# Estimates from a network trained on simulations for materials that may not exist (not simulated directly)

- Nb2Se3 contact on silicon(001), with interfacial Ga: ML-r2SCAN meta-GGA interface energy 1.03 J/m²
- Zr3Ti3CoCu (space group P-3m1): ML-r2SCAN meta-GGA bulk modulus 112 GPa
- amorphous Fe55P30C8Ni7: ML-r2SCAN meta-GGA (remark: a learned potential made the glass) density 6.56 g/cm³
- AgScP2O7 (space group C2): ML-r2SCAN meta-GGA hole mass 5.1 m_e
- Ti2Ga contact on 4H-SiC(000-1): ML-r2SCAN with HSE06 band edges (remark: this method failed a lab check) electron barrier 0.90 eV
- orthorhombic AsBrCaCd (space group Pna2_1): ML-r2SCAN+rVV10 estimated band gap 1.66 eV
- Cs2KPdF6 (space group I222): ML-r2SCAN and HSE06 electronic permittivity 2.31
- a-Al2O3 with a TiSn metal gate: ML-r2SCAN meta-GGA (remark: a learned potential made the glass; this method failed a lab check) effective work function 4.08 eV
- orthorhombic Pt5Sb5Sc4W(100) slab (space group Fmmm): ML-r2SCAN meta-GGA surface energy 0.97 J/m²
- orthorhombic H3LaMnO7S (space group Pnma): ML-r2SCAN+U hole mass 15.4 m_e
- amorphous As25S70W5: ML-r2SCAN+rVV10 (remark: a learned potential made the glass) Young's modulus 13.3 GPa
- tetragonal Ca2F7Na2Rb (space group I4/mmm): ML-HSE06 hybrid DFT estimated band gap 8.27 eV